The ML-estimated static dielectric constant of Ni2.88Ga0.12O4 has a value of 13.8.
The ML-estimated band gap of GdTa2NO8 has a value of 3.1 electron volts.
The ML-estimated C12 of Cd2Fe3F10 has a value of 89 GPa.
The ML-estimated Young's modulus of Ni5Si8 has a value of 143 gigapascals.